Learned estimates of DFT results for materials that may not exist (not simulated directly)

## SiGe (Ge content 34.375%)/SiGe (Ge content 12.5%) heterostructure, pseudomorphic on Si(110)
ML-HSE06+SOC results
remark: this method failed a lab check
conduction band offset ΔEc (positive if lower in Si0.65625Ge0.34375): -0.05 eV

## Si0.09375Ge0.90625/In0.5625Al0.4375As on InP(001)
ML-HSE06+SOC results
remark: this method failed a lab check
conduction band offset ΔEc (positive if lower in Si0.09375Ge0.90625): 0.24 eV

## GaSb/In0.3125Al0.6875As0.5625Sb0.4375 heterostructure, pseudomorphic on InP(001)
ML-HSE06+SOC results
remark: this method failed a lab check
conduction band offset ΔEc (positive if lower in GaSb): 0.04 eV

## GaAs/GaP0.8125Sb0.1875 on Al0.3125Ga0.6875P(001)
ML-HSE06+SOC results
remark: this method failed a lab check
conduction band offset ΔEc (positive if lower in GaAs): -0.04 eV

## Hg0.1875Cd0.8125S0.875Se0.125/In0.9375Ga0.0625As0.3125P0.6875 heterostructure, pseudomorphic on InP(001)
ML-HSE06+SOC results
remark: this method failed a lab check
conduction band offset ΔEc (positive if lower in Hg0.1875Cd0.8125S0.875Se0.125): 0.25 eV

## AlAs0.25P0.3125Sb0.4375/InGaAs (In content 87.5%) heterostructure, pseudomorphic on InP(001)
ML-HSE06+SOC results
remark: this method failed a lab check
conduction band offset ΔEc (positive if lower in AlAs0.25P0.3125Sb0.4375): -0.82 eV

## GaAs/Al0.375Ga0.625As0.5625P0.4375 heterostructure, pseudomorphic on GaAs(001)
ML-HSE06+SOC results
remark: this method failed a lab check
conduction band offset ΔEc (positive if lower in GaAs): 0.20 eV

## In0.4375Ga0.5625As/GaAs0.4375Sb0.5625 on AlP(110)
ML-HSE06+SOC results
remark: this method failed a lab check
conduction band offset ΔEc (positive if lower in In0.4375Ga0.5625As): 0.20 eV